Compound	Symmetry	Case	Functional	Work function φ [eV]
WTcCo2B2	Pmc21	(010) surface	ML-DFT (PBEsol)	4.98